Estimates for ideal, clean interfaces

Ag (100) [Fm-3m]/NdSe (100) [Fm-3m] interface / surrogate r2SCAN+rVV10 / interface separation energy 1.34 J/m^2
HfGe2 (021) [Cmcm]/MoC (10-10) [P-6m2] interface / surrogate r2SCAN+rVV10 / interface separation energy 2.62 J/m^2
CaMg2Bi2 (0001) [P-3m1]/SrSi6N8 (010) [Imm2] interface / surrogate r2SCAN+rVV10 / interface separation energy 1.23 J/m^2
Ru (0001) [P6_3/mmc]/FePt (101) [P4/mmm] interface / surrogate r2SCAN+rVV10 / interface separation energy 4.97 J/m^2
PbTe (110) [Fm-3m]/BeO (0001)B [P6_3mc] interface / surrogate r2SCAN+rVV10 / interface separation energy 0.59 J/m^2
Pm-3m LuMg(100) on F-43m InAs(100) / surrogate r2SCAN+rVV10 (remark: this method failed a lab check: work of separation) / interface separation energy 3.04 J/m^2
TiIr3 (100) [Pm-3m]/La2O2S (01-11) [P-3m1] interface / surrogate r2SCAN+rVV10 (remark: this method failed a lab check: work of separation) / interface separation energy 1.86 J/m^2
Pb(001) on GeO2(100) (rutile structure) / surrogate r2SCAN+rVV10 (remark: this method failed a lab check: a work of adhesion's change between two substrates) / work of interfacial separation per unit area 0.47 J/m^2
film of Ga (010) on ZrSiO4 (101) / surrogate r2SCAN+rVV10 (remark: this method failed a lab check: a work of adhesion's change between two substrates) / work of interfacial separation per unit area 1.15 J/m^2
TmMg (110) [Pm-3m]/SrMoO4 (001) [I4_1/a] interface / surrogate r2SCAN+rVV10 (remark: this method failed a lab check: work of separation) / interface separation energy 1.68 J/m^2
film of Pb (001) on BaO (001) / surrogate r2SCAN+rVV10 (remark: this method failed a lab check: a work of adhesion's change between two substrates) / work of interfacial separation per unit area 0.55 J/m^2
Pm-3m LaZn(100) on Pm-3m TiIr3(110) / surrogate r2SCAN+rVV10 / interface separation energy 4.45 J/m^2
Ti3AlC (110) [Pm-3m]/YCrO3 (100) [Pnma] interface / surrogate r2SCAN+rVV10 (remark: this method failed a lab check: work of separation) / interface separation energy 3.29 J/m^2
Mo2C (101) [Pbcn]/ThO2 (111) [Fm-3m] interface / surrogate r2SCAN+rVV10 (remark: this method failed a lab check: work of separation) / interface separation energy 1.78 J/m^2
film of Tl (0001) on PbWO4 (101) / surrogate r2SCAN+rVV10 (remark: this method failed a lab check: a work of adhesion's change between two substrates) / work of interfacial separation per unit area 0.45 J/m^2
I4/mmm Na2HgO2(001) on P42/mnm SnO2(100) / surrogate r2SCAN+rVV10 / interface separation energy 0.39 J/m^2
Pm-3m Ba3SnO(110) on Fm-3m YH2(111) / surrogate r2SCAN+rVV10 / interface separation energy 0.51 J/m^2
film of Os (0001) on MgO (001) / surrogate r2SCAN+rVV10 (remark: this method failed a lab check: a work of adhesion's change between two substrates) / work of interfacial separation per unit area 0.99 J/m^2
P63mc CuI(0001)B on F-43m InP(111)A / surrogate r2SCAN+rVV10 / interface separation energy 1.16 J/m^2
Be(0001) on ZnGa2O4(001) (spinel structure) / surrogate r2SCAN+rVV10 (remark: this method failed a lab check: a work of adhesion's change between two substrates) / work of interfacial separation per unit area 1.06 J/m^2
Pt (100) [Fm-3m]/Ac (110) [Fm-3m] interface / surrogate r2SCAN+rVV10 / interface separation energy 4.11 J/m^2
Fd-3m NdMg2(111) on P21/m MoTe2(001) / surrogate r2SCAN+rVV10 / interface separation energy 1.55 J/m^2
PtIn2 (111) [Fm-3m]/Au (100) [Fm-3m] interface / surrogate r2SCAN+rVV10 / interface separation energy 2.01 J/m^2
Hf3AlN (001) [Cmcm]/ZrSi (001) [Cmcm] interface / surrogate r2SCAN+rVV10 / interface separation energy 2.84 J/m^2
Ag(001) on ZnGa2O4(001) (spinel structure) / surrogate r2SCAN+rVV10 (remark: this method failed a lab check: a work of adhesion's change between two substrates) / work of interfacial separation per unit area 1.15 J/m^2
ThN (100) [Fm-3m]/Ag2BaS2 (0001) [P-3m1] interface / surrogate r2SCAN+rVV10 (remark: this method failed a lab check: work of separation) / interface separation energy 1.58 J/m^2
Cu3Al (100) [Pmmn]/BaTe3 (100) [P-42_1m] interface / surrogate r2SCAN+rVV10 (remark: this method failed a lab check: work of separation) / interface separation energy 1.53 J/m^2
Ru (0001) [P6_3/mmc]/IrF3 (10-11) [R-3c] interface / surrogate r2SCAN+rVV10 (remark: this method failed a lab check: work of separation) / interface separation energy 2.33 J/m^2
film of Ir (111) on BaO-ended BaZrO3 (001) / surrogate r2SCAN+rVV10 (remark: this method failed a lab check: a work of adhesion's change between two substrates) / work of interfacial separation per unit area 0.94 J/m^2
Ti3SiC2 (0001) [P6_3/mmc]/IrO2 (110) [P4_2/mnm] interface / surrogate r2SCAN+rVV10 / interface separation energy 5.73 J/m^2
LaH2 (111) [Fm-3m]/TiIr3 (111) [Pm-3m] interface / surrogate r2SCAN+rVV10 / interface separation energy 2.94 J/m^2
LiGa (110) [Fd-3m]/CoGa (110) [Pm-3m] interface / surrogate r2SCAN+rVV10 / interface separation energy 2.06 J/m^2